Surrogate-model predictions

ML-predicted r2SCAN gives interstitial gallium (Gaᵢ) diffusion in α-quartz germanium dioxide [No. 152] (singly negative) a migration barrier of 1.29 eV. estimated HSE06 predicts that Cr migration by the interstitial mechanism in Y3Al5O12 [Ia-3d] (garnet, charge +3) has a migration barrier of 1.08 eV. ML-estimated r2SCAN gives interstitial carbon (Cᵢ) diffusion in zincblende gallium arsenide [No. 216] (doubly positive) a migration barrier of 0.96 eV. surrogate r2SCAN predicts that interstitial palladium (Pdᵢ) diffusion in bulk 2H-tungsten diselenide [No. 194] (net charge 0) has a migration barrier of 1.08 eV.